Estimated by a model fitted to DFT

P4/mbm potassium tetrafluoroaluminate (001) with a P63/m Nb3S4 (10-10) overlayer; ML-r2SCAN+rVV10 (remark: this method failed a lab check: work of separation); interfacial work of separation: 0.5 J/m^2
P6/mmm TaB2(10-12) on Fm-3m TiC(100); ML-r2SCAN+rVV10; interfacial work of separation: 3.9 J/m^2
Fm-3m cobalt disilicide (110) with a Pnma zirconium monogermanide (001) overlayer; ML-r2SCAN+rVV10; interfacial work of separation: 2.5 J/m^2
Pnma magnesium tetraboride (101) with a R-3m LaCuO2 (01-12) overlayer; ML-r2SCAN+rVV10; interfacial work of separation: 1.6 J/m^2
P-3m1 SrMg2Bi2 (0001) with a Fd-3m PrMg2 (111) overlayer; ML-r2SCAN+rVV10 (remark: this method failed a lab check: work of separation); interfacial work of separation: 1.3 J/m^2
P63/mmc AuSn (10-10) with a Pm-3m ZrIr3 (100) overlayer; ML-r2SCAN+rVV10; interfacial work of separation: 3.2 J/m^2
F-43m gallium nitride (100) with a Fm-3m potassium chloride (110) overlayer; ML-r2SCAN+rVV10; interfacial work of separation: 0.8 J/m^2
F-43m zinc sulfide (111)A with a P-3m1 CaMg2As2 (0001) overlayer; ML-r2SCAN+rVV10; interfacial work of separation: 0.7 J/m^2
I222 Ag2BaSnS4 (010) with a P6/mmm NbAu2 (10-10) overlayer; ML-r2SCAN+rVV10 (remark: this method failed a lab check: work of separation); interfacial work of separation: 2.3 J/m^2
P-3m1 magnesium chloride (0001) with a P-3m1 erbium oxyselenide (01-11) overlayer; ML-r2SCAN+rVV10; interfacial work of separation: 0.2 J/m^2
P4/mmm iron platinum (101) with a Cmcm scandium monosilicide (001) overlayer; ML-r2SCAN+rVV10; interfacial work of separation: 3 J/m^2
P63/m Nb3S4(11-20) on Pbam Ca2SnO4(010); ML-r2SCAN+rVV10 (remark: this method failed a lab check: work of separation); interfacial work of separation: 1.3 J/m^2
Fd-3m ZrW2(100) on F-43m BP(110); ML-r2SCAN+rVV10 (remark: this method failed a lab check: work of separation); interfacial work of separation: 3.3 J/m^2
beryllium (0001)/diniobium carbide (0001) interface; ML-r2SCAN+rVV10 (remark: this method has passed no lab check, and failed one on pairs that react); interfacial work of separation: 4.5 J/m^2
Pnma La2TiO5(100) on R-3m SmSI(0001); ML-r2SCAN+rVV10; interfacial work of separation: 0.4 J/m^2
P4/nmm HfSiS (001) with a P6/mmm yttrium disilicide (10-10) overlayer; ML-r2SCAN+rVV10; interfacial work of separation: 0.4 J/m^2